Ni3B on Si (110) was studied in ML-DFT (r2SCAN), where its areal energy density of the interface equals -0.09 J/m2.